# Values estimated by a neural network for real and hypothetical materials (not first-principles results)

Calculations on the W(100)/1L-GeSe junction with ML-r2SCAN+rVV10 with HSE06 band edges (remark: this method failed a lab check) yield an electron barrier height of 0.99 eV.